Machine-learning estimates, not calculations

Within ML-r2SCAN+rVV10, cubic LaZn(110) grown on rhombohedral LaCuO3(11-20) is found to have an interface separation energy of 5.5 J/m^2.
Within ML-r2SCAN+rVV10, Co(0001) on top of LaB6(111) (calcium hexaboride type) (remark: this method has passed no lab check, and failed one on pairs that react) is found to have a work of interfacial separation per unit area of 2.7 J/m^2.
Within ML-r2SCAN+rVV10, Fm-3m CoSi2(110) on Pm-3m LuMg(100) is found to have an interface separation energy of 3.7 J/m^2.
Within ML-r2SCAN+rVV10, P21/c Co2Al9(001) on F-43m CuI(110) (remark: this method failed a lab check: work of separation) is found to have an interface separation energy of 1 J/m^2.
Within ML-r2SCAN+rVV10, P4/nmm CuMnAs(100) on Cmcm ScGe(010) is found to have an interface separation energy of 1.9 J/m^2.
Within ML-r2SCAN+rVV10, Ta(110) on MoO2(−101) (tugarinovite structure) (remark: this method has passed no lab check, and failed one on pairs that react) is found to have a work of interfacial separation per unit area of 4 J/m^2.
Pm-3m Fe4N(100) on Cmcm ZrSi(010) was studied in ML-r2SCAN+rVV10, where its interface separation energy equals 5 J/m^2.
Within ML-r2SCAN+rVV10, cubic YB12(110) grown on bcc Cr(110) is found to have an interface separation energy of 5.4 J/m^2.
cubic Mo3Si(100) grown on cubic BaTe(100) was studied in ML-r2SCAN+rVV10 (remark: this method failed a lab check: work of separation), where its interface separation energy equals 1.5 J/m^2.
Within ML-r2SCAN+rVV10, cubic CsBr(110) grown on chalcopyrite ZnSnSb2(100) is found to have an interface separation energy of 0.2 J/m^2.
R-3m PtTe(0001) on Pnnm Bi2O2S(021) was studied in ML-r2SCAN+rVV10 (remark: this method failed a lab check: work of separation), where its interface separation energy equals 0.4 J/m^2.
Within ML-r2SCAN+rVV10, orthorhombic BaCeO3(010) grown on rock-salt MgO(100) is found to have an interface separation energy of 0.7 J/m^2.